Estimated by a model fitted to DFT

Fm-3m InTe(100) on P63/mmc Zr(10-10) was studied in ML-estimated r2SCAN+rVV10, where its work of separation equals 2.43 J/m².
Within ML-estimated r2SCAN+rVV10, P4/mbm Hf3Ge2(110) on R-3m NaLuS2(0001) (remark: this method failed a lab check: work of separation) is found to have a work of separation of 0.82 J/m².
Within ML-estimated r2SCAN+rVV10, Pm-3n Mo3Ge (100) on P6/mmm YCo5 (10-10) is found to have a work of separation of 4.61 J/m².
Within ML-estimated r2SCAN+rVV10, Ibam Ba2ZnSb2 (010) on Fm-3m ScN (100) is found to have a work of separation of 0.57 J/m².
P4/mmm MnPt (001) on I4/mcm KN3 (112) was studied in ML-estimated r2SCAN+rVV10 (remark: this method failed a lab check: work of separation), where its work of separation equals 0.51 J/m².
Ni (001) deposited on Sr-terminated orthorhombic perovskite-type SrSnO3 (010) was studied in ML-estimated r2SCAN+rVV10 (remark: this method failed a lab check: a work of adhesion's change between two substrates), where its work of separation equals 1.27 J/m².
In (101) deposited on Ta-terminated TaN (10−11) (tungsten carbide type) was studied in ML-estimated r2SCAN+rVV10 (remark: this method has passed no lab check, and failed one on pairs that react), where its work of separation equals 2.84 J/m².
Pm-3m LaPd3 (111) on Pm-3m SmRh (111) was studied in ML-estimated r2SCAN+rVV10, where its work of separation equals 2.66 J/m².